These calculated values have been blurred a little, so none is exact

Calculations on S occupying one C site as a nearest neighbour of one Sc atom in place of a host Si atom in 4H-SiC with approximate HSE06 yield a pair binding energy for a Fermi level at the conduction band's bottom of 0.28 eV.
Calculations on Hf at a site normally held by Al with Zr substituting for Al as its nearest neighbour in alpha-Al2O3 (R-3c) with approximate HSE06 (remark: some electrons of Hf_Al–Zr_Al(-3) may be the host's own; some electrons of Hf_Al(-2) may be the host's own) yield a binding energy when E_F lies at the conduction band's bottom of 1.58 eV.
Calculations on the P_Si-O_i pair in diamond cubic Si with approximate HSE06 yield a binding energy (positive if they attract) (P_Si(+1) + O_i(0) → P_Si–O_i(+1)) of 0.3 eV.
With approximate r2SCAN, we obtain for Ga_B–V_B pair in the -3 charge state in BN (F-43m) (zinc-blende) a diffusion barrier (in all three dimensions) of 3.33 eV.